MoSi2N4 monolayer contacted by Pd (111) by ML-r²SCAN+rVV10 → unrelaxed work of separation 0.6 J/m²
Mg3Be/HfO2 by ML-r2SCAN (remark: a learned potential made the glass; this method failed a lab check) → effective work function 3.3 eV
HgO6V2 in C2/m, monoclinic by ML-r2SCAN → estimated band gap 2.2 eV
GaAs0.5625P0.4375/Al0.5625Ga0.4375As on GaAs(001) by ML-HSE06+SOC (remark: this method failed a lab check) → electron barrier from the first layer into the second 0.1 eV
H4C4NO in P212121 by ML-r2SCAN → electronic permittivity 2.9
AgBa3Pd2 in R-3c, rhombohedral by ML-r2SCAN → estimated band gap 0.0 eV
AsBrSe2Zn4 in I-42m, tetragonal by ML-r²SCANh → estimated band gap 2.2 eV
SeSr in P42/m, tetragonal, for T = 300 K by ML-r2SCAN → isotopically pure lattice thermal conductivity 4 W/(m K)
K2Cd(H2P2O7)2·2H2O in P-1, triclinic, point defect Cd_K by ML-HSE06 (remark: further charges may be stable) → transition level above valence band (+1/0) 4.5 eV
Er5Si3 on SiGe(001) by ML-r²SCAN with HSE06 band edges (remark: this method failed a lab check; 4f levels left out) → electron barrier 0.4 eV
MnTe8Ti4 in C2/m, monoclinic by ML-r²SCAN+rVV10 → formation energy -0.8 eV per atom
amorphous Hf68Nb32 oxide by ML-r2SCAN (remark: a learned potential made the glass) → static dielectric constant 20
Au2BaS4Sn(110) in C2221, orthorhombic, from the bulk band edges by ML-HSE06 → ionization energy 5.1 eV
CaCuLuZn in P1, triclinic by ML-r2SCAN → bulk modulus 51 GPa
junction between BaHf0.5Ge0.5O3 and LaSc0.5Lu0.5O3 grown on Sr0.5Ca0.5ZrO3(001) by an ML model of a dielectric-dependent hybrid+SOC (remark: this method failed a lab check) → electron barrier from the first layer into the second 0.7 eV
Lu2NiSn6(151) in Cmmm, orthorhombic by ML-RPBE → adsorption energy of H by RPBE -0.2 eV